{"formula": "4H-SiC–a-Hf0.7Nb0.3O1.56N0.39 interface", "xc": "ML-r2SCAN with hybrid band edges", "remark": "a learned potential made the glass; this method failed a lab check", "electron barrier [eV]": -0.32}
{"formula": "Ge–a-Al0.7Zr0.3O1.2P0.3 interface", "xc": "ML-r2SCAN with hybrid band edges", "remark": "a learned potential made the glass; this method failed a lab check", "electron barrier [eV]": 2.24}
{"formula": "WS2 monolayer–a-AlDyO3 interface", "xc": "ML-r2SCAN with hybrid band edges", "remark": "a learned potential made the glass; this method failed a lab check; 4f levels left out", "electron barrier [eV]": 2.74}
{"formula": "amorphous Ge0.5Nb0.5O1.37N0.59 on SiGe", "xc": "ML-r2SCAN with hybrid band edges", "remark": "a learned potential made the glass; this method failed a lab check", "electron barrier [eV]": 0.47}
{"formula": "Ge–a-Ca0.7Al0.3O0.99N0.11 interface", "xc": "ML-r2SCAN with hybrid band edges", "remark": "a learned potential made the glass; this method failed a lab check", "electron barrier [eV]": 2.07}
{"formula": "WS2 monolayer–a-Dy2O3 interface", "xc": "ML-r2SCAN with hybrid band edges", "remark": "a learned potential made the glass; this method failed a lab check; 4f levels left out", "electron barrier [eV]": 2.91}
{"formula": "Ge7Sn–a-Hf0.9Ta0.1O1.76N0.2 interface", "xc": "ML-r2SCAN with hybrid band edges", "remark": "a learned potential made the glass; this method failed a lab check", "electron barrier [eV]": 2.67}
{"formula": "amorphous Ba2La2O5 on GaN", "xc": "ML-r2SCAN with hybrid band edges", "remark": "a learned potential made the glass; this method failed a lab check", "electron barrier [eV]": 1.20}
{"formula": "SiGe–a-Ta0.8Al0.2O2.3 interface", "xc": "ML-r2SCAN with hybrid band edges", "remark": "a learned potential made the glass; this method failed a lab check", "electron barrier [eV]": 1.07}
{"formula": "MoTe2 monolayer–a-Hf0.9Ba0.1O1.9 interface", "xc": "ML-r2SCAN with hybrid band edges", "remark": "a learned potential made the glass; this method failed a lab check", "electron barrier [eV]": 2.12}
{"formula": "WSe2 monolayer–a-Sn0.8Al0.2O1.38N0.35 interface", "xc": "ML-r2SCAN with hybrid band edges", "remark": "a learned potential made the glass; this method failed a lab check", "electron barrier [eV]": -1.02}
{"formula": "4H-SiC–a-Ba0.8Sm0.2Se0.8N0.2 interface", "xc": "ML-r2SCAN with hybrid band edges", "remark": "a learned potential made the glass; this method failed a lab check; 4f levels left out", "electron barrier [eV]": -0.22}
{"formula": "amorphous Mg0.7Hf0.3O1.3 on InGaP2", "xc": "ML-r2SCAN with hybrid band edges", "remark": "a learned potential made the glass; this method failed a lab check", "electron barrier [eV]": 1.78}
{"formula": "SiGe–a-Ta0.8Zr0.2O2.4 interface", "xc": "ML-r2SCAN with hybrid band edges", "remark": "a learned potential made the glass; this method failed a lab check", "electron barrier [eV]": 1.04}
{"formula": "GaN–a-Be0.9La0.1O1.5 interface", "xc": "ML-r2SCAN with hybrid band edges", "remark": "a learned potential made the glass; this method failed a lab check", "electron barrier [eV]": 2.88}
{"formula": "amorphous Ti0.6Tb0.4O1.54N0.17 on GaN", "xc": "ML-r2SCAN with hybrid band edges", "remark": "a learned potential made the glass; this method failed a lab check; 4f levels left out", "electron barrier [eV]": 0.78}
{"formula": "SiGe–a-Hf0.8Ba0.2O1.8 interface", "xc": "ML-r2SCAN with hybrid band edges", "remark": "a learned potential made the glass; this method failed a lab check", "electron barrier [eV]": 2.14}
{"formula": "MoS2 monolayer–a-YO1.29N0.14 interface", "xc": "ML-r2SCAN with hybrid band edges", "remark": "a learned potential made the glass; this method failed a lab check", "electron barrier [eV]": 3.05}
{"formula": "amorphous Ga0.5Si0.5O1.07N0.46 on SiGe3", "xc": "ML-r2SCAN with hybrid band edges", "remark": "a learned potential made the glass; this method failed a lab check", "electron barrier [eV]": 1.49}
{"formula": "4H-SiC–a-DyLaO3 interface", "xc": "ML-r2SCAN with hybrid band edges", "remark": "a learned potential made the glass; this method failed a lab check; 4f levels left out", "electron barrier [eV]": -0.07}
{"formula": "4H-SiC–a-In0.7Si0.3O1.65 interface", "xc": "ML-r2SCAN with hybrid band edges", "remark": "a learned potential made the glass; this method failed a lab check", "electron barrier [eV]": -1.48}
{"formula": "amorphous Si0.7Zn0.3O1.7 on 4H-SiC", "xc": "ML-r2SCAN with hybrid band edges", "remark": "a learned potential made the glass; this method failed a lab check", "electron barrier [eV]": 1.42}
{"formula": "InGaP2–a-Al0.8Sm0.2O1.09N0.27 interface", "xc": "ML-r2SCAN with hybrid band edges", "remark": "a learned potential made the glass; this method failed a lab check; 4f levels left out", "electron barrier [eV]": 1.91}
{"formula": "GaSb–a-Si0.9B0.1O1.95 interface", "xc": "ML-r2SCAN with hybrid band edges", "remark": "a learned potential made the glass; this method failed a lab check", "electron barrier [eV]": 3.91}
{"formula": "SiGe3–a-Hf0.8Y0.2O1.9 interface", "xc": "ML-r2SCAN with hybrid band edges", "remark": "a learned potential made the glass; this method failed a lab check", "electron barrier [eV]": 2.40}
{"formula": "WS2 monolayer–a-AlGaO3 interface", "xc": "ML-r2SCAN with hybrid band edges", "remark": "a learned potential made the glass; this method failed a lab check", "electron barrier [eV]": 0.57}
{"formula": "amorphous TaDyO4 on GaSb", "xc": "ML-r2SCAN with hybrid band edges", "remark": "a learned potential made the glass; this method failed a lab check; 4f levels left out", "electron barrier [eV]": 1.90}
{"formula": "GaN–a-Ta0.8Y0.2O2.3 interface", "xc": "ML-r2SCAN with hybrid band edges", "remark": "a learned potential made the glass; this method failed a lab check", "electron barrier [eV]": 1.41}
{"formula": "Ge7Sn–a-Si0.9Al0.1O1.95 interface", "xc": "ML-r2SCAN with hybrid band edges", "remark": "a learned potential made the glass; this method failed a lab check", "electron barrier [eV]": 4.58}
{"formula": "4H-SiC–a-Ge0.8Nb0.2O1.11Zr0.12 interface", "xc": "ML-r2SCAN with hybrid band edges", "remark": "a learned potential made the glass; this method failed a lab check", "electron barrier [eV]": 0.01}
{"formula": "Ge–a-Ga0.6Si0.4O1.7 interface", "xc": "ML-r2SCAN with hybrid band edges", "remark": "a learned potential made the glass; this method failed a lab check", "electron barrier [eV]": 1.68}
{"formula": "GaN–a-Ti0.9Cu0.1O1.38N0.35 interface", "xc": "ML-r2SCAN with hybrid band edges", "remark": "a learned potential made the glass; this method failed a lab check", "electron barrier [eV]": 0.25}